All results below come from a machine-learned surrogate that estimates what the named method would give; none is a calculation or measurement. Some random noise has been added.

Within the estimated r2SCAN approximation, the segregation energy (minimum dopant energy over interface sites minus its energy within the semiconductor) for an interstitial Ag atom at the Si(111) face beneath a layer of Ni5Ga3 (remark: an idealized interface) takes the value -2.5 eV.
Our estimated r2SCAN estimate of the relaxed work of separation (impurity left on the energetically preferred surface) for W(110) on Nb2O5(110) (B-type pentoxide structure) with 6.8 Cl atoms per square nanometre trapped beneath the film (remark: not checked against measurements) is 0.08 J/m².
The estimated HSE06 binding energy (cost of moving the two defects far apart, all species neutral) for the Li_Ga substitutional defect immediately neighbouring substitutional S on the As site in GaAs (F-43m) is 1.9 eV.
Note on a pair of adjacent defects in zinc-blende GaAs comprising an extra Al atom between lattice sites and Hf at an interstitial site: neutral complex binding energy with estimated HSE06 is about 0.92 eV.
